LaInO3/KTaO3 heterojunction (substrate: Sr0.5Ca0.5Hf0.25Sn0.75O3(001)); an ML model of a dielectric-dependent hybrid with spin–orbit coupling (remark: this method failed a lab check); hole barrier from the first layer into the second: 0.3 eV
La5AuAg4 in I4/m, (121) surface; an ML model of the study of adsorption in HSE06 (starting from r2SCAN+rVV10's structures); adsorption energy of S by HSE06: -3.1 eV